ML estimates for materials that may not exist:

[ML-r2SCAN+rVV10] amorphous Zr-Si-O-N (cation ratio Zr:Si = 73:27, N/(N+O) = 0.22) (remark: a learned potential made the glass): density = 4.81 g/cm³
[ML-r2SCAN+rVV10] amorphous Al0.68Ca0.18P0.14Ox (remark: a learned potential made the glass): density = 2.92 g/cm³
[ML-r2SCAN+rVV10] amorphous Al0.64Hf0.23Ti0.13Ox (remark: a learned potential made the glass): density = 5.11 g/cm³
[ML-DFT-r2SCAN] amorphous Ni62Ta14Si19P5 (remark: a learned potential made the glass): density = 9.61 g/cm³
[ML-DFT-r2SCAN] amorphous Co38Zr54Si8 (remark: a learned potential made the glass): density = 7.13 g/cm³
[ML-r2SCAN+rVV10] amorphous Hf59Sb41 oxide (remark: a learned potential made the glass): density = 7.71 g/cm³
[ML-r2SCAN+rVV10] amorphous Bi0.46Pb0.42Nb0.12Ox (remark: a learned potential made the glass): density = 7.88 g/cm³
[ML-r2SCAN+rVV10] amorphous Sn49Nb35Ti16 oxide (remark: a learned potential made the glass): density = 5.41 g/cm³